Estimated by a model fitted to DFT

{"formula": "hexagonal boron nitride", "case": "F on the N site paired with In on the B site", "xc": "estimated HSE06", "complex binding energy (> 0 is attractive) for EF at midgap [eV]": 2.97}
{"formula": "2H-tungsten diselenide", "case": "As on the W site paired with the W vacancy", "xc": "ML-estimated HSE06", "complex binding energy (> 0 is attractive) for (As_W–V_W) (q = -3) formed from As_W (q = -1) + V_W (q = -2) [eV]": -0.34}
{"formula": "4H-silicon carbide", "case": "Ga on the C site paired with the C vacancy", "xc": "ML-HSE06", "remark": "shallow levels aren't counted", "(+/0) level relative to the valence band maximum [eV]": 1.94}
{"formula": "HZO (HfZrO4)", "sg": "Pc", "case": "Fe on the Hf site paired with Mg on the Hf site, ordered alloy phase", "xc": "estimated HSE06", "remark": "shallow levels aren't counted", "(4-/5-) level relative to the valence band maximum [eV]": 5.58}
{"formula": "diamond-cubic germanium", "case": "diffusion of Ge-site Sn via Ge vacancies, charge state -2", "xc": "surrogate HSE06", "migration barrier [eV]": 1.2}
{"formula": "wurtzite GaN", "sg": "P63mc", "case": "interstitial Ga next to interstitial H", "xc": "ML-predicted HSE06", "complex binding energy (> 0 is attractive) for (Ga_i–H_i) (q = +2) formed from Ga_i (q = +1) + H_i (q = +1) [eV]": 1.2}
{"formula": "monoclinic gallium(III) oxide", "case": "Sb on the Ga site paired with a Ga self-interstitial", "xc": "ML-HSE06", "complex binding energy (> 0 is attractive) for (Sb_Ga–Ga_i) (q = +5) formed from Sb_Ga (q = +2) + Ga_i (q = +3) [eV]": -1.9}
{"formula": "tetragonal zirconium dioxide", "case": "Pd_i diffusion, charge state +2", "xc": "surrogate r²SCAN", "migration barrier [eV]": 2.08}
{"formula": "sapphire (aluminum oxide)", "case": "Mg on the Al site paired with the C interstitial", "xc": "surrogate HSE06", "complex binding energy (> 0 is attractive) for neutral pair from neutral constituents [eV]": 4.04}
{"formula": "bixbyite scandia", "case": "Be_i diffusion, charge state +2", "xc": "ML-r²SCAN", "migration barrier [eV]": 1.66}
{"formula": "zincblende zinc telluride", "case": "Ta_i diffusion, charge state +5", "xc": "estimated r²SCAN", "migration barrier [eV]": 1.79}
{"formula": "diamond (carbon)", "case": "substitutional P paired with the vanadium interstitial", "xc": "estimated HSE06", "remark": "shallow levels aren't counted", "(3+/2+) level relative to the valence band maximum [eV]": 0.99}
{"formula": "wurtzite aluminum nitride", "sg": "P6_3mc", "case": "Mn on the Al site paired with Sn on the Al site", "xc": "ML-HSE06", "remark": "shallow levels aren't counted", "(3+/2+) level relative to the valence band maximum [eV]": 0.08}
{"formula": "beta-silicon nitride", "sg": "P6_3/m", "case": "N self-interstitial paired with the O interstitial", "xc": "ML-predicted HSE06", "remark": "shallow levels aren't counted", "(0/-) level relative to the valence band maximum [eV]": 2.25}
{"formula": "alpha-quartz SiO2", "sg": "P3221", "case": "B on Si's site next to P on O's site", "xc": "estimated HSE06", "remark": "shallow levels aren't counted", "(-/2-) level relative to the valence band maximum [eV]": 5.84}
{"formula": "copper(I) oxide (Cu2O)", "sg": "Pn-3m", "case": "P on the O site paired with Sb on the Cu site", "xc": "estimated HSE06", "complex binding energy (> 0 is attractive) for (P_O–Sb_Cu) (q = +1) formed from P_O (q = -1) + Sb_Cu (q = +2) [eV]": 1.84}
{"formula": "monoclinic HfO2", "sg": "P21/c", "case": "C on O's site next to Cd on Hf's site", "xc": "ML-HSE06", "remark": "shallow levels aren't counted", "(4+/2+) level relative to the valence band maximum [eV]": 2.28}
{"formula": "zincblende aluminum arsenide", "case": "He_i diffusion, charge state 0", "xc": "ML-HSE06", "migration barrier [eV]": 0.85}
{"formula": "antiferrodistortive STO", "case": "Nb on the Sr site paired with the Cu interstitial", "xc": "estimated HSE06", "complex binding energy (> 0 is attractive) for neutral pair from neutral constituents [eV]": 0.42}
{"formula": "zircon-type hafnium orthosilicate", "case": "Ag on the Si site paired with Y on the Hf site", "xc": "ML-HSE06", "remark": "shallow levels aren't counted", "(3-/4-) level's depth below the conduction band minimum [eV]": 3.94}
{"formula": "zincblende zinc(II) selenide", "case": "S_i diffusion, charge state 0", "xc": "ML-predicted r²SCAN", "migration barrier [eV]": 0.68}
{"formula": "wurtzite zinc(II) oxide", "case": "N_i diffusion, charge state +3", "xc": "ML-estimated r²SCAN", "migration barrier [eV]": 1.55}
{"formula": "YF3", "sg": "Pnma", "case": "Co migration by the interstitial mechanism, orthorhombic, charge +1", "xc": "ML-r²SCAN", "migration barrier [eV]": 1.27}
{"formula": "zincblende SiGe", "case": "P on the Si site paired with the Li interstitial, ordered alloy phase", "xc": "ML-HSE06", "complex binding energy (> 0 is attractive) for (P_Si–Li_i) (q = 0) formed from P_Si (q = +1) + Li_i (q = +1) + 2 e⁻ [eV]": 0.15}